Within ML-r²SCAN+rVV10, a cubic YMg(110)/cubic TiN(100) stack, fit 2 (remark: this method failed a lab check) is found to have an interfacial work of separation of 1.84 J/m2.
an orthorhombic perovskite NaMgF$_3$(010)/tetragonal Zn$_3$P$_2$(100) stack was studied in ML-r²SCAN+rVV10 (remark: this method failed a lab check), where its interfacial work of separation equals 0.60 J/m2.
a cubic BaSnO$_3$(100)/orthorhombic CuSbS$_2$(001) stack was studied in ML-r²SCAN+rVV10 (remark: this method failed a lab check), where its interfacial work of separation equals 0.85 J/m2.
Within ML-r²SCAN+rVV10, Pnma BaCO3(100) on R-3m RbDyS2(11-20), fit 2 (remark: this method failed a lab check) is found to have an interfacial work of separation of 0.71 J/m2.